A fitted model's guesses for known or invented materials

When orthorhombic SiSe2(010) grown on spinel ZnCr2O4(110) is calculated with ML-r²SCAN+rVV10 with HSE06 band edges, the conduction offset (film less substrate) is -1.4 eV.
When R-3m RbLuSe2(0001) on Fm-3m PbS(111) is calculated with ML-r²SCAN+rVV10 with HSE06 band edges, the conduction offset (film less substrate) is 1.6 eV.
When monoclinic MgWO4(010) grown on trigonal SrGeTeO6(0001) is calculated with ML-r²SCAN+rVV10 with HSE06 band edges, the conduction offset (film less substrate) is -1.3 eV.
We ran ML-r²SCAN+rVV10 with HSE06 band edges on orthorhombic SrZnO2(001) grown on rhombohedral MgAl2Se4(0001) and found that its conduction offset (film less substrate) is 1.0 eV.
We ran ML-r²SCAN+rVV10 with HSE06 band edges on tetragonal TeO2(110) grown on rhombohedral BaNiF6(10-10) and found that its conduction offset (film less substrate) is 3.0 eV.
We ran ML-r²SCAN+rVV10 with HSE06 band edges on trigonal CaO2H2(0001) grown on matlockite-type BaHCl(001) and found that its conduction offset (film less substrate) is 1.4 eV.
When rhombohedral Ba3Nb2O8(0001) grown on cubic AlP(110) is calculated with ML-r²SCAN+rVV10 with HSE06 band edges, the conduction offset (film less substrate) is 3.9 eV.
When monoclinic Lu2SiO5(20-1) grown on cubic GaAs(110) is calculated with ML-r²SCAN+rVV10 with HSE06 band edges, the conduction offset (film less substrate) is 1.9 eV.
When tetragonal PbClF(001) grown on cubic C(111) is calculated with ML-r²SCAN+rVV10 with HSE06 band edges, the conduction offset (film less substrate) is -2.0 eV.
We ran ML-r²SCAN+rVV10 with HSE06 band edges on cubic SrS(100) grown on cubic Mg3NF3(100) and found that its conduction offset (film less substrate) is -1.4 eV.
We ran ML-r²SCAN+rVV10 with HSE06 band edges on cubic SrS(100) grown on tetragonal BaTiO3(100) and found that its conduction offset (film less substrate) is 1.7 eV.
We ran ML-r²SCAN+rVV10 with HSE06 band edges on rhombohedral KHoS2(10-11) grown on monoclinic Cu2GeS3(010) (remark: 4f levels left out) and found that its conduction offset (film less substrate) is 1.1 eV.